Approximate values from a learned model for real and hypothetical materials (not simulated directly):

Calculations on the (11-1) surface of LuNbO4 in P2/c (from the bulk band edges) with ML-r²SCAN yield a valence band maximum below the vacuum level of 7.5 eV.
Calculations on the (101) surface of LaSc3S6 in P21/m (from the bulk band edges) with ML-HSE yield a valence band maximum below the vacuum level of 6.6 eV.